Estimates for ideal, clean interfaces

Formula, Functional, Remark, Result
WB(112) (I4_1/amd) deposited on Ag(110) (Fm-3m), ML-r2SCAN+rVV10, -, ideal work of separation (W_sep) 2.3 J/m²
Si2N2O(100) (Cmc2_1) deposited on Ba2PbO4(110) (I4/mmm), ML-r2SCAN+rVV10, -, ideal work of separation (W_sep) 3.33 J/m²
Pt2Si(101) (I4/mmm) deposited on Ti2O(10-10) (P-3m1), ML-r2SCAN+rVV10, -, ideal work of separation (W_sep) 4.38 J/m²
Co2Si(100) (Pnma) deposited on NaAlF4(010) (Cmcm), ML-r2SCAN+rVV10, this method failed a lab check: work of separation, ideal work of separation (W_sep) 0.56 J/m²
KCl(100) (Fm-3m) deposited on KGa3(112) (I-4m2), ML-r2SCAN+rVV10, -, ideal work of separation (W_sep) 0.31 J/m²
Pm-3m ScRh3(110) on I41/a CaZnF4(001), ML-r2SCAN+rVV10, this method failed a lab check: work of separation, ideal work of separation (W_sep) 1.3 J/m²
MgGeP2(001) (I-42d) deposited on KH(100) (Fm-3m), ML-r2SCAN+rVV10, -, ideal work of separation (W_sep) 1.12 J/m²
Ga(001) (Cmce) deposited on AcCl3(10-10) (P6_3/m), ML-r2SCAN+rVV10, this method failed a lab check: work of separation, ideal work of separation (W_sep) 0.3 J/m²
Cr3Si(100) (Pm-3n) deposited on Te(10-10) (P3_121), ML-r2SCAN+rVV10, this method failed a lab check: work of separation, ideal work of separation (W_sep) 2.48 J/m²
Cu(100) (Fm-3m) deposited on TiRu(111) (Pm-3m), ML-r2SCAN+rVV10, -, ideal work of separation (W_sep) 3.55 J/m²
PaAs(100) (Fm-3m) deposited on BaCu2O2(001) (I4_1/amd), ML-r2SCAN+rVV10, this method failed a lab check: work of separation, ideal work of separation (W_sep) 2.31 J/m²
Ni3Sn4(001) (C2/m) deposited on CuS2(100) (Pa-3), ML-r2SCAN+rVV10, -, ideal work of separation (W_sep) 1.23 J/m²
W(110) (Pm-3n) deposited on NbTe2(20-1) (C2/m), ML-r2SCAN+rVV10, -, ideal work of separation (W_sep) 2.06 J/m²
Cu2ZnGeSe4(001) (I-42m) deposited on Cu2CdSnTe4(001) (I-42m), ML-r2SCAN+rVV10, -, ideal work of separation (W_sep) 0.45 J/m²
Y(0001) in contact with Sr-ended SrHfO3(010), ML-r2SCAN+rVV10, this method failed a lab check: a work of adhesion's change between two substrates, separation work 1.54 J/m²
NaNO3(10-11) (R-3c) deposited on MgSiN2(010) (Pna2_1), ML-r2SCAN+rVV10, -, ideal work of separation (W_sep) 0.73 J/m²
Ir2P(100) (Fm-3m) deposited on CsAu(100) (Pm-3m), ML-r2SCAN+rVV10, this method failed a lab check: work of separation, ideal work of separation (W_sep) 1.55 J/m²
BaWO4(001) (I4_1/a) deposited on NdSF(001) (P4/nmm), ML-r2SCAN+rVV10, -, ideal work of separation (W_sep) 0.99 J/m²
Co2FeSi(100) (Fm-3m) deposited on RuAs2(101) (Pnnm), ML-r2SCAN+rVV10, this method failed a lab check: work of separation, ideal work of separation (W_sep) 3.19 J/m²
Al2O3(01-12) (R-3c) deposited on Na2Se(110) (Fm-3m), ML-r2SCAN+rVV10, -, ideal work of separation (W_sep) 0.93 J/m²
Pd(110) (Fm-3m) deposited on TaN(10-10) (P-6m2), ML-r2SCAN+rVV10, -, ideal work of separation (W_sep) 2.66 J/m²
NbN(100) (Fm-3m) deposited on IrO2(100) (P4_2/mnm), ML-r2SCAN+rVV10, -, ideal work of separation (W_sep) 3.93 J/m²
P6/mmm TaB2(10-11) on C2/m SrBi2O4(100), ML-r2SCAN+rVV10, this method failed a lab check: work of separation, ideal work of separation (W_sep) 0.73 J/m²
I4/mcm Ir3Si(001) on Fd-3m HfMo2(100), ML-r2SCAN+rVV10, -, ideal work of separation (W_sep) 6.19 J/m²
YCuS2(001) (Pnma) deposited on RbHoS2(11-20) (R-3m), ML-r2SCAN+rVV10, -, ideal work of separation (W_sep) 0.53 J/m²
Cmcm NbB(010) on Pbam Ti9Se2(010), ML-r2SCAN+rVV10, -, ideal work of separation (W_sep) 3.24 J/m²
HfO2(110) (Fm-3m) deposited on LaYO3(100) (Pnma), ML-r2SCAN+rVV10, -, ideal work of separation (W_sep) 2.32 J/m²
Cu(110) (Fm-3m) deposited on Ta5B6(010) (Cmmm), ML-r2SCAN+rVV10, -, ideal work of separation (W_sep) 4.36 J/m²
RuAl(111) (Pm-3m) deposited on WTe2(001) (Pmn2_1), ML-r2SCAN+rVV10, -, ideal work of separation (W_sep) 1.88 J/m²
CoPt(001) (P4/mmm) deposited on HfO2(101) (P4_2/nmc), ML-r2SCAN+rVV10, this method failed a lab check: work of separation, ideal work of separation (W_sep) 1.73 J/m²
Ia-3 In2O3(110) on Aea2 Si2CN4(100), ML-r2SCAN+rVV10, -, ideal work of separation (W_sep) 1.55 J/m²
TaB2(10-11) (P6/mmm) deposited on MoC(10-10) (P-6m2), ML-r2SCAN+rVV10, -, ideal work of separation (W_sep) 3.82 J/m²